Estimates, from a fitted model

For each compound: ML-estimated thermal conductivity [W/(m K)]; ML-estimated T_m [K]
ZrBeAl (space group F-43m), 25.8 1800
Cd2ZnSe4Sn, 0.95 1100
ScSm3Sb5, 9.5 1800
Pt4Mn2As5, 4.99 1200
CsV3TeO11, 1.74 1000
Cs6InSe4I, 0.410 1000
SrTbAgAs2, 1.62 1700
BeSnSb2, 8.5 930
Gd1.99Cu0.01O3, 4.77 2600
Eu11Ba6As12, 1.42 1800
PrAgTe2 (space group R-3m), 0.91 1400
NaFeP4O12, 2.98 1000
LuGaO3, 9.9 2200
Zr0.92Hf0.08ZnSn, 16.5 1600
Cr1.8CuSn0.2S4, 1.97 1400
Sr0.99Ba0.01CO3, 1.23 1400
Sr0.0295Mg0.9545Mn0.003Zn1.008Fe0.005C2O6, 4.37 1200
NiSn9W3CO21, 1.49 1000
Zr5Al1.78Si1.22, 9.9 2100
Na2MgI4, 0.65 700
Co5Ge2, 14.4 1300
Ga3Co2, 19.3 1200
KTeO2F, 1.05 810
Al3Sc0.9Ta0.1, 63 1600
K6Rb3Ba3B2P7, 0.92 990
SrFe4P12, 9.0 1500
Pr2O2.95Te0.05, 2.81 2400
Ge3Sb4 (space group P6_3/m), 4.34 640
SiS5, 2.96 520
Pb2LuOsO6, 1.75 1700
Cu1.75Ag0.1Zn1.06Sn1.02S4.07, 3.01 1200
PtMgBi, 31.2 1200